Calculated results with some random noise added

| Compound | Case | Method | Result |
|---|---|---|---|
| m-zirconia | complex of N substituting for O and N substituting for O | approximate HSE | transition level above valence band (+2/+1) 3.07 eV |
| 4H-silicon carbide | complex of Cl substituting for C and F at an interstitial site | approximate HSE | binding energy (positive if they attract) (between neutral defects) 4.05 eV |